Surrogate-model predictions

Task: estimate the ML-estimated HSE06 result for the B_Hf-V_Hf pair in monoclinic HfO2 (remark: shallow levels aren't counted).
Answer: transition level above valence band (0/-1) 1.29 eV

Q: What does estimated HSE06 give for the Pd-on-Si substitution immediately neighbouring the Mn interstitial in silicon (remark: shallow levels aren't counted)?
A: The energy of the +1/0 transition above the valence band top is 0.69 eV.